Machine-learning estimates, not calculations

Within ML-predicted hybrid DFT (HSE06), a substitutional Sb impurity at the C site adjacent to the H interstitial in 4H-SiC is found to have an E$_{bind}$ (energy cost of separating the pair) for Sb$_\text{C}^{+1}$ + H$_\text{i}^{+1}$ → (Sb$_\text{C}$-H$_\text{i}$)$^{+2}$ of -0.09 eV.
A substitutional S impurity at the N site adjacent to the Be interstitial in gallium nitride (GaN) was studied in estimated hybrid DFT (HSE06), where its E$_{bind}$ (energy cost of separating the pair) for p-type limit, E$_{F}$ = E$_{v}$ equals -1.13 eV.
An Al-vacancy complex in Si was studied in ML-estimated hybrid DFT (HSE06), where its E$_{bind}$ (energy cost of separating the pair) for Al$_\text{Si}^{-1}$ + Va$_\text{Si}^{0}$ → (Al$_\text{Si}$-Va$_\text{Si}$)$^{-1}$ equals 1.2 eV.
A substitutional Fe impurity at the In site adjacent to a substitutional Na impurity at the In site in bixbyite In$_{2}$O$_{3}$ was studied in surrogate hybrid DFT (HSE06), where its E$_{bind}$ (energy cost of separating the pair) for neutral pair from neutral constituents equals 0.67 eV.